Machine-learning estimates, not calculations

A manganese-for-hafnium substitution complexed with a silicon-for-hafnium substitution in m-hafnium oxide was studied in surrogate HSE, where its binding energy E_b (energy cost of separating the pair) for Mn_{Hf}⁺² + Si_{Hf}⁺¹ -> (Mn_{Hf}–Si_{Hf})⁺³ equals 0.34 eV.